These calculated values have been blurred a little, so none is exact.

In the approximate PBE0 description of a complex of carbon substituting for oxygen and zinc substituting for gallium in monoclinic Ga2O3, the Eb (C(O) (q = 0) + Zn(Ga) (q = -1) → (C(O)–Zn(Ga)) (q = -1), positive = bound) is about -0.80 eV.
Modelling C on O's site next to Si on Ga's site in β-Ga2O3 (C2/m) with approximate HSE06, one finds that the charge-state transition level (0/−1) under the CBM is about 0.8 eV.
Within approximate PBE0, the charge-state transition level (+2/+1) referenced to the VBM for Mg on In's site next to Mo on In's site in bixbyite In2O3 (Ia-3) comes to 2.04 eV.
Our approximate PBE0 estimate of the charge-state transition level (+1/−1) referenced to the VBM for silicon on the nitrogen site in β-Si3N4 (P63/m, hexagonal) is 3.7 eV.
Using approximate r2SCAN, we find that the Eb (Sn(In) (q = +1) + O(i) (q = 0) → (Sn(In)–O(i)) (q = +1), positive = bound) for a complex of tin substituting for indium and interstitial oxygen in InGaZnO4 (P2/m, monoclinic, alloy with ordered site occupancy) is -0.4 eV.
Within the approximate HSE06 approximation, the Eb (C(N) (q = -1) + Mn(Ga) (q = -1) → (C(N)–Mn(Ga)) (q = -2), positive = bound) for a complex of carbon substituting for nitrogen and manganese substituting for gallium in wurtzite GaN (P63mc, hexagonal) takes the value about -0.9 eV.
Approximate HSE06 | the carbon–vacancy pair in Si-I | Eb (C(Si) (q = 0) + Va(Si) (q = 0) → (C(Si)–Va(Si)) (q = 0), positive = bound) | about 0.1 eV
The approximate r2SCAN number for the Q (diffusion) of the molybdenum–vacancy pair moving on the cobalt sublattice in hcp Co is about 3.08 eV.
Our approximate r2SCAN+rVV10 with HSE06 band edges estimate of the hole barrier from WSeS into BiOCl for a vertical BiOCl/WSeS heterostructure of monolayers (remark: this method failed a lab check: barrier for holes) is about 2.34 eV.
